Approximate values from a learned model for possibly hypothetical materials (not first-principles results).

Q: What does ML-PBEsol + SOC give for intermetallic CdIn2Sn (space group P4/mmm)?
A: The electrical resistivity at 300 K is 12.4 uOhm cm.

Task: estimate the ML-r2SCAN result for intermetallic Mg2Cu2Ni3Rh5 (space group R-3m).
Answer: plasma frequency 4.23 eV

Task: estimate the ML-r2SCAN result for PbGe7O16 (space group P1).
Answer: formation energy -1.61 eV per atom

Task: estimate the ML-r2SCAN result for Cr in Rh at 600 K.
Answer: segregation free energy at grain boundaries (ΔF_seg) -0.11 eV